Formula  Symmetry  Case  Theory  Remark  Result
GaMnMgO4  P4_122  -  ML-r2SCAN+U  -  orientation-averaged linear expansion coefficient α(300 K) 6 ppm/°C
amorphous Se39S61  -  -  ML-r2SCAN+rVV10  a learned potential made the glass  formation energy per atom 0.1 eV per atom
Ir4Si5(001)/BeSiN2(010) interface, lattice match 3  -  -  ML-r2SCAN+rVV10 with HSE06 band edges  this method failed a lab check  barrier height Φ_Bn 3.3 eV
Cs2In3Fe3Au2I13  P-1  -  ML-DFT-HSE06  -  predicted energy band gap 2.0 eV
Nb2Pt3Na2O12 (0001)  P-1  -  ML-r2SCAN+rVV10  -  ionization potential 5.4 eV
Pt  P6_3/mmc  As at infinite dilution  ML-DFT-r2SCAN  -  dissolution energy from the elemental solute 0.0 eV
ZrHf7O16  P-1  Al_Zr center  ML-DD-RSH-CAM  further charges may be stable  trap level E_t − E_v (+/0) 1.4 eV
AmMg2Na3O6  C2/m  -  ML-DFT-r2SCAN  -  electron effective mass m* 11 m0